# Output of a DFT surrogate for materials that may not exist

With ML-DFT-r2SCAN, we obtain for a HfIr3/ZnO(10-10) Schottky junction an energy per unit interface area of 0.45 J/m2.

Calculations on LaNi6Mo2P16N3 [P4/mbm] with ML-DFT-r2SCAN yield a plasma energy ħω_p of 1.68 eV.